ScSr2O3Cl [C2/m], (20-1) surface plane by ML-DFT-r2SCAN => specific surface energy 0.52 J/m²
glassy Mg32Al14.4O53.6 by ML-r2SCAN+rVV10 (remark: a learned potential made the glass) => mass per unit volume 2.99 g cm⁻³
MnI2 [P63/mmc] by ML-DFT-r2SCAN => high-frequency dielectric constant ε∞ (r2SCAN) 4.70
La2GaSbO7 [Imma] by ML-DFT-r2SCAN => K0 172 GPa
R3m ZrCl2(0001)/F-43m ZnTe(100) interface, fit 2 by ML-r2SCAN+rVV10 with HSE06 band edges => ΔEv (film relative to the substrate) 0.48 eV
PbGe2O6 [C2/m] by ML-DFT-r2SCAN => total (electronic + ionic) dielectric constant 14.7
V2O5 [Cc], interstitial Rh by ML-r2SCAN with HSE06 band edges (remark: further charges may be stable) => ε(0/+1) − Ev 2.68 eV
bilayer CrTe2 by ML-r2SCAN+rVV10 (remark: this method failed a lab check) => work of separation 0.509 J/m²
BaScAu2Sb2 [P-3m1], (01-12) surface by ML-DFT-r2SCAN => specific surface energy 0.55 J/m²
NdTbGe2O7 [I4/mmm], V_O^{×}, O-rich conditions by ML-DFT-r2SCAN => defect formation energy 4.50 eV
NiCu2Zn6 [P-3m1] by ML-DFT-r2SCAN => ωp 7.62 eV
Ga2SiS [I-42d], Te_S by ML-DFT-HSE06 (remark: further charges may be stable) => ε(-1/0) − Ev 2.13 eV
CdCu2GeTe4 [I-42m], V_Cu by ML-DD-RSH-CAM (remark: further charges may be stable) => ε(-1/0) − Ev 0.01 eV
Bi2Ta [Fddd], (001) surface plane by ML-DFT-r2SCAN => specific surface energy 0.58 J/m²
BeCd4Se5 [I-4], H_i, defect formation energy minimized over growth conditions by ML-r2SCAN+rVV10 with HSE06 band edges (remark: further charges may be stable) => formation energy (EF = Eg/2) 1.63 eV
Mg0.125Zn0.875O/AlN on GaN(0001) by ML-HSE06 + spin-orbit coupling (remark: this method failed a lab check) => ΔEv (first layer relative to the second layer) 0.52 eV